BaAl2(P2O7)2 (P-1), chromium substituting for aluminum, in the growth limit that most favours this defect by ML-r²SCAN with HSE06 band edges (remark: further charges may be stable) -> formation energy with Fermi level in mid gap 0.10 eV
SrTiO3 (Pm-3m), N on O's site by an ML model of the study of a defect (r²SCAN, against HSE06's band edges) (remark: further charges may be stable) -> defect's formation energy in mid-gap, under the growth that favours it 2.00 eV
RbSn2(PO4)3 (R-3), F on O's site, in the growth that favours it most by ML-r²SCAN with HSE06 band edges (remark: further charges may be stable) -> formation energy with Fermi level in mid gap 0.12 eV
GaAl2N3 (Cm), magnesium substituting for gallium, in the growth limit that most favours this defect by ML-r²SCAN with HSE06 band edges (remark: further charges may be stable) -> formation energy with Fermi level in mid gap 0.57 eV
BiScTe3 (P2/m), scandium-on-bismuth antisite, in the growth limit that most favours this defect by ML-r²SCAN+rVV10 with HSE06 band edges (remark: further charges may be stable) -> formation energy with Fermi level in mid gap 0.05 eV
CdTe (P63mc), hydrogen at an interstitial site by an ML model of the study of a defect (r²SCAN, against HSE06's band edges) (remark: further charges may be stable) -> defect's formation energy in mid-gap, under the growth that favours it 1.97 eV
Ba2MgSi2O7 (P-421m), Al on Mg's site, in the growth that favours it most by ML-r²SCAN with HSE06 band edges (remark: further charges may be stable) -> formation energy with Fermi level in mid gap -1.22 eV
MgVSnO2F5 (Cmc21), fluorine vacancy, in the growth limit that most favours this defect by ML-r²SCAN with HSE06 band edges (remark: further charges may be stable) -> formation energy with Fermi level in mid gap 0.78 eV
Ca3HfZr2N6 (C2/m), copper at an interstitial site, in the growth limit that most favours this defect by ML-r²SCAN with HSE06 band edges (remark: further charges may be stable) -> formation energy with Fermi level in mid gap 2.78 eV
In7BiTe20 (Cc), hydrogen at an interstitial site by an ML model of the study of a defect (r²SCAN, against HSE06's band edges) (remark: further charges may be stable) -> defect's formation energy in mid-gap, under the growth that favours it 1.24 eV
Ag2CdSiSe2S2 (C2), As on S's site by an ML model of the study of a defect (r²SCAN, against HSE06's band edges) (remark: further charges may be stable) -> defect's formation energy in mid-gap, under the growth that favours it 0.85 eV
ZnRh2O4 (Fd-3m), Mn on Rh's site, in the growth that favours it most by ML-r²SCAN with HSE06 band edges (remark: further charges may be stable) -> formation energy with Fermi level in mid gap 0.20 eV
Bi4(P2Se6)3 (P-1), nitrogen substituting for selenium, in the growth limit that most favours this defect by ML-r²SCAN+rVV10 with HSE06 band edges (remark: further charges may be stable) -> formation energy with Fermi level in mid gap 1.86 eV
MoSe2 (R3m), Ir on Mo's site, in the growth that favours it most by ML-r²SCAN+rVV10 with HSE06 band edges (remark: further charges may be stable) -> formation energy with Fermi level in mid gap 1.95 eV
CaAl2O4 (P21/c), chlorine substituting for oxygen, in the growth limit that most favours this defect by ML-r²SCAN with HSE06 band edges (remark: further charges may be stable) -> formation energy with Fermi level in mid gap 0.92 eV
CaTh2N3F (R-3m), oxygen substituting for fluorine by an ML model of the study of a defect (r²SCAN+rVV10, against HSE06's band edges) (remark: further charges may be stable) -> defect's formation energy in mid-gap, under the growth that favours it 0.14 eV
Gd2O3 (Pnma), Mn on Gd's site, in the growth that favours it most by ML-r²SCAN with HSE06 band edges (remark: further charges may be stable) -> formation energy with Fermi level in mid gap 1.48 eV
Zn2SnO4 (Cmmm), gold substituting for zinc, in the growth limit that most favours this defect by ML-r²SCAN with HSE06 band edges (remark: further charges may be stable) -> formation energy with Fermi level in mid gap 1.58 eV
SrGe2P2 (P42mc), boron substituting for phosphorus, in the growth limit that most favours this defect by ML-r²SCAN with HSE06 band edges (remark: further charges may be stable) -> formation energy with Fermi level in mid gap 2.93 eV
SnB4WS2O8 (Pbcn), oxygen vacancy, in the growth limit that most favours this defect by ML-r²SCAN with HSE06 band edges (remark: further charges may be stable) -> formation energy with Fermi level in mid gap 2.50 eV
Sc2Si2O7 (Fd-3m), hydrogen at an interstitial site by an ML model of the study of a defect (r²SCAN, against HSE06's band edges) (remark: further charges may be stable) -> defect's formation energy in mid-gap, under the growth that favours it 1.81 eV
Ca(BF4)F (C2/c), scandium substituting for calcium, in the growth limit that most favours this defect by ML-r²SCAN with HSE06 band edges (remark: further charges may be stable) -> formation energy with Fermi level in mid gap -0.80 eV
Cs2Ni3S4 (P63/mmc), calcium substituting for cesium, in the growth limit that most favours this defect by ML-r²SCAN+rVV10 with HSE06 band edges (remark: further charges may be stable) -> formation energy with Fermi level in mid gap 1.96 eV
Dy2ZnO4 (Pnma), zirconium substituting for dysprosium, in the growth limit that most favours this defect by ML-r²SCAN with HSE06 band edges (remark: further charges may be stable) -> formation energy with Fermi level in mid gap -0.47 eV